Learned estimates of DFT results for possibly hypothetical materials (not simulated directly)

the Br impurity in Ir at T = 800 K was studied in ML-r²SCAN, where its free energy of segregation to grain boundaries equals -1.74 eV.
Within an ML model of a learned potential, germanium-arsenic-antimony-sulfur glass (10 at.% Ge, 7 at.% As, 8 at.% Sb and 75 at.% S) is found to have a density of 2.71 g/cm³.